A fitted model's guesses for possibly hypothetical materials

At the ML-r²SCAN+rVV10 level, single-layer ZrS₃ contacted by Ag(100) shows a W_ad (unrelaxed) of 0.8 J m⁻².

At the ML-r²SCAN+rVV10 level, amorphous Pb67Ca33 oxide (remark: a learned potential made the glass) shows a formation energy per atom of -1.8 eV per atom.